Ba2SiO2S2 in P21/m by ML-r2SCAN meta-GGA (remark: without LO-TO splitting) => highest phonon wavenumber at q = 0 (without LO–TO splitting) 878 cm⁻¹
(0 0 1)-oriented RuCr2Se4 surface in P-1 by an ML model of the study of adsorption in HSE06 (starting from r²SCAN's structures) => S adsorption energy (HSE06) 0.25 eV
InZn2 in P63/mmc by ML-r2SCAN meta-GGA => mean linear CTE at room temperature 23.9 ×10⁻⁶ K⁻¹
Ga(010)/Y2Si2O7(111) (thortveitite type) interface by ML-r²SCAN+rVV10 with HSE06 band edges => electron Schottky barrier 2.40 eV
Ta2Ni in contact with AlGaN2(10-10) by ML-r2SCAN meta-GGA => interface energy 1.21 J/m²
TaV2Ga2 in C2/m by ML-r2SCAN meta-GGA => electrical resistivity at 300 K 37.3 μΩ cm
a-Al0.57W0.28Zr0.15O1.995 by ML-r²SCAN with HSE06's shift (remark: a learned potential made the glass; this method failed a lab check) => predicted Tauc band gap 4.31 eV
HfO2 in P21/c, interstitial Li, in the growth that favours it most by ML-r²SCAN with HSE06 band edges (remark: further charges may be stable) => defect formation energy at mid-gap -0.54 eV
BaSrSiO4 in P212121, (001) surface by ML-r²SCAN+rVV10 => valence band maximum below the vacuum level 4.41 eV
Cs4H2ClBr in P2/m by ML-r²SCAN+rVV10 => conduction-band effective mass 0.61 m0
(1 0 3)-oriented BaZn2Co4NiAu6 surface in P4/mmm by ML-r2SCAN meta-GGA => surface energy γ 1.01 J/m²
a-P47Sb6Se47 by ML-r2SCAN meta-GGA (remark: a learned potential made the glass) => static dielectric constant 11.5
TaNb2Mo4W5 in R3m by ML-DFT (PBEsol) => electrical resistivity at 300 K 5.4 μΩ cm
Na3SbO4 in P21/c by ML-r²SCAN+U => effective mass of a hole (m*h) 11.8 m0
Bi2Te3(0001)/Li2PdO2(001) stack by ML-r²SCAN+rVV10 with HSE06 band edges => valence band discontinuity ΔEv (positive if higher in Bi2Te3) 0.25 eV
LiAlP2S6 in C2/c by ML-r²SCAN+rVV10 => predicted E_gap 2.95 eV
InxAl1−xAs (x = 0.625)–Al0.5625Ga0.4375As0.5Sb0.5 heterointerface on a (001) In0.5Al0.5As substrate by ML-HSE06 + SOC (remark: this method failed a lab check) => valence band discontinuity ΔEv (positive if higher in In0.625Al0.375As) -0.32 eV
Ba2Mo2N5 in C2/m by ML-r2SCAN meta-GGA => modulus of rigidity 44.0 GPa
CeScNi4 in F-43m by ML-r2SCAN meta-GGA => modulus of rigidity 51 GPa
(2 1 0)-oriented RaCaO2 surface in Pnma, from the bulk band edges by ML-r2SCAN meta-GGA => valence band maximum below the vacuum level 3.75 eV
Rb2ZrSe3 in Cmcm by ML-HSE06 hybrid DFT => predicted E_gap 2.05 eV
Hf(0001)/MgO(001) (rock salt type) interface by ML-r²SCAN+rVV10 with HSE06 band edges => electron Schottky barrier 2.38 eV
TlBiS2(10-11)/hexagonal CdSe(0001)A stack by ML-r²SCAN+rVV10 with HSE06 band edges => valence band discontinuity ΔEv (positive if higher in TlBiS2) 0.69 eV
a-Ge0.67Ta0.22Nb0.1Hf0.01O2.16 by ML-r2SCAN meta-GGA (remark: a learned potential made the glass) => static dielectric constant 9.1